Machine-learning estimates, not calculations

- film of cubic AcH$_2$ (111) on monoclinic TaSb$_2$ (001): ML-estimated r2SCAN+rVV10 work of interfacial separation 1.84 J/m^2